At the ML-DFT (r2SCAN) level, KVTeO6 in P-31c shows a magnon bandwidth of 15.2 meV.